Output of a DFT surrogate for real and hypothetical materials:

Compound & Method & Remark & Energy of formation [eV atom⁻¹] \\
\hline
amorphous NiSiC (atomic ratio Ni:Si:C = 7:42:51, density 2.400 g/cm³) & ML-r²SCAN+rVV10 & a learned potential made the glass & 0.3 \\
amorphous Mo78La15Si7 oxynitride with 50% N & ML-r²SCAN+rVV10 & a learned potential made the glass & -1.8 \\
FeNbB glass (atomic ratio Fe:Nb:B = 64:18:18) & ML-r2SCAN & a learned potential made the glass & 0.0 \\
amorphous Si–P–Al–O (23.5 at.% Si, 5.3 at.% P, 4.3 at.% Al and 66.8 at.% O) & ML-r²SCAN+rVV10 & a learned potential made the glass & -2.9 \\